Values estimated by a neural network for materials that may not exist (not first-principles results).

MgLaIrGe2 (space group C2/m) | ML-DFT-r2SCAN | reflectivity (450 nm) 45.1 %
Sc6WN8 (space group Fddd) | ML-DFT-r2SCAN | equivalent Debye temperature for the first phonon frequency moment 738 K
Zr3LuC (space group #12) | ML-DFT-r2SCAN (remark: probably metallic, and in good metals electrons carry most of the heat) | lower limit of lattice thermal conductivity 0.746 W/m·K
Y2NiAg (space group P-1) | ML-DFT-r2SCAN | reflectivity (633 nm) 56.9 %
NH4Ga(NH3)F4 (space group #12) | ML-r2SCAN+rVV10 | electron density-of-states effective mass 0.53 mₑ
V6NiTh (space group #38) | ML-DFT-r2SCAN | average interband dielectric loss factor ε″ over the 800–2500 nm band 60.0
SSrO3 (space group #15) | ML-r2SCAN+U | vibrational free energy at 1000 K -239 meV/atom
MgCd2ZnS4 (space group I-4) | ML-r2SCAN+rVV10 and r2SCAN | maximum piezoelectric strain constant in shear 9.9 pC/N